None of the values below was calculated or measured; each is a machine-learned estimate of what the named method would yield. Some random noise has been added.

System: Zn at an interstitial site and O occupying one N site side by side in cubic BN (remark: all defects neutral); functional: surrogate HSE06; binding energy: about 1.6 eV.
Note on the first-neighbour pair formed by the Na interstitial and S substituting for Se in zinc-blende ZnSe: neutral-pair binding energy with surrogate HSE06 is 0.6 eV.
Surrogate HSE06 | a pair of adjacent defects in zinc-blende GaAs comprising a single Ti atom replacing Ga and substitutional Sr on the Ga site | binding energy (cost of moving the two defects far apart, all species neutral) | about 1.9 eV
The minimum segregation energy (interface minus semiconductor interior, at the most favourable site) that surrogate r2SCAN assigns to a single Co interstitial at the interface of Si(001) with an overlayer of ScP (remark: an idealized interface) is -2.0 eV.
Note that the surrogate HSE06 binding energy (energy released when two neutral defects form a neutral pair) for a complex of substitutional Te and substitutional Pd at nearest-neighbour separation in silicon is 2.01 eV.
For the neutral complex binding energy for monolayer WS2 containing an adsorbed Ti atom and a single La atom replacing W as nearest neighbours, the surrogate HSE06 value is 1.99 eV.
The surrogate r2SCAN prediction for the interfacial segregation energy (energy at the preferred interface site, taking the semiconductor interior as zero) of one S atom in place of a host Si atom at the boundary between Si(001) and a film of amorphous SiO1.22N0.52 (remark: an idealized interface; a learned potential made the glass) is about -2.1 eV.
Evaluating the pair binding energy for a single C interstitial taken up by a vacancy on the Si sublattice in SiGe, ordered as zinc blende (the real alloy is random) (remark: all defects neutral) with surrogate HSE06 gives about 3.20 eV.
At the surrogate HSE06 level, the binding energy (cost of moving the two defects far apart, all species neutral) for substitutional S on the Se site immediately neighbouring Bi on the Se sublattice in monolayer WSe2 is 0.5 eV.
In the case of the interface between Bi(0001) and W-ended tungsten carbide-type WC(0001) containing an amount of H equivalent to 1.86 ML (remark: not checked against measurements), the interfacial work of separation from surrogate r2SCAN is 0.68 J/m².
